Approximate values from a learned model for possibly hypothetical materials (not first-principles results).

Calculations on orthorhombic HfZr2CoZn2Al3 (Amm2) with ML-r²SCAN yield a single-crystal elastic constant C33 of 223 GPa.